At the ML-r²SCAN level, ScRh2Ga7 in I4/mmm shows a plasma energy ħω_p of 5.1 eV.
According to ML-r²SCAN, Y3Lu3SbN5 in P4mm has a plasma energy ħω_p of 2.1 eV.
At the ML-r²SCAN level, Y6PdV2Se3 in C2/m shows a plasma energy ħω_p of 1.5 eV.
According to ML-r²SCAN, Tl6ZnPdPtPb in P23 has a plasma energy ħω_p of 3.4 eV.
At the ML-r²SCAN level, ordered Mg0.5Zn0.5 in Pm-3m shows an intraband plasma energy at the r2SCAN level of 9.2 eV.
According to ML-r²SCAN, Zr3TaMn8 in Cm has a plasma energy ħω_p of 1.8 eV.
According to ML-r²SCAN, Hf20Ni3Bi7Rh2 in Cmmm has a plasma energy ħω_p of 2.4 eV.
According to ML-r²SCAN, Bi5AuZn4 in P4/mmm has a plasma energy ħω_p of 6.6 eV.
At the ML-r²SCAN level, Ca5Mn5As2Se10 in C2/m shows a plasma energy ħω_p of 1.4 eV.
According to ML-r²SCAN+rVV10, Ca8Au3Pt in R-3m has a plasma energy ħω_p of 3.0 eV.
According to ML-r²SCAN, Y2PtSi in Amm2 has a plasma energy ħω_p of 3.0 eV.
At the ML-r²SCAN level, Ca5Y2AlZn8Co4 in R3m shows a plasma energy ħω_p of 2.3 eV.
At the ML-r²SCAN+rVV10 level, BaP15 in P-1 shows a plasma energy ħω_p of 1.3 eV.
According to ML-r²SCAN, Tm5Mn2In5Ag3 in P-62m has a plasma energy ħω_p of 2.6 eV.
According to ML-r²SCAN, ScTa5 in P6/mmm has a plasma energy ħω_p of 4.3 eV.
According to ML-r²SCAN, Yb3In7SbPdRh3 in Pm has a plasma energy ħω_p of 3.2 eV.
At the ML-r²SCAN level, Sc8Al9Ni9 in C2/m shows a plasma energy ħω_p of 2.7 eV.
At the ML-r²SCAN level, Pt3Cu5 in C2/m shows a plasma energy ħω_p of 5.1 eV.
According to ML-r²SCAN, Sr8Ga2As in C2/m has a plasma energy ħω_p of 1.5 eV.
According to ML-r²SCAN, V5RhW4 in P4/mmm has a plasma energy ħω_p of 4.7 eV.
According to ML-r²SCAN, Nb2Ir3Zn in P4/mmm has a plasma energy ħω_p of 6.5 eV.
According to ML-r²SCAN+rVV10, GeMnTe4 in Cmc2_1 has a plasma energy ħω_p of 2.0 eV.
According to ML-r²SCAN, LaRhC2 in P41 has a plasma energy ħω_p of 0.5 eV.
At the ML-r²SCAN level, ZrTi2Rh in Immm shows a plasma energy ħω_p of 4.0 eV.
At the ML-r²SCAN level, Nb6FeTi in I4/mmm shows a plasma energy ħω_p of 4.8 eV.
According to ML-r²SCAN, Ca2RhAg in P4/mmm has a plasma energy ħω_p of 4.2 eV.
According to ML-r²SCAN, Ba3Sr3Ge2Sb4Pd12 in Pmm2 has a plasma energy ħω_p of 3.1 eV.
According to ML-r²SCAN, from the Fermi surface, Au4GeAs7 in P1 has an average plasma frequency of 2.8 eV.
According to ML-r²SCAN, In3BiO4 in P-43n has a plasma energy ħω_p of 2.7 eV.
According to ML-r²SCAN, CaAu2Sn in P6_3/mmc has a plasma energy ħω_p of 5.4 eV.
According to ML-r²SCAN, Mn6Ni16P7 in I4/mmm has a plasma energy ħω_p of 2.1 eV.
According to ML-r²SCAN, Yb12MgAs5 in Immm has a plasma energy ħω_p of 1.0 eV.